ML estimates for materials that may not exist

Calculations on a neutral Ge-site vacancy in TmMn2Ge2 in I4/mmm (Ge-rich) with ML-r²SCAN yield a formation energy of 2.2 eV.